Surrogate-model predictions

According to ML-HSE06, a complex of Ga on the P sublattice and the Si-on-P substitution at nearest-neighbour separation in zinc-blende InP has a binding energy at E_F = the conduction band's bottom of -0.38 eV. According to estimated HSE06, Lu replacing a Hf atom paired with Mo replacing a Hf atom in HfO2 (Pca21) has a binding energy of the pair in charge state -1 of 0.05 eV.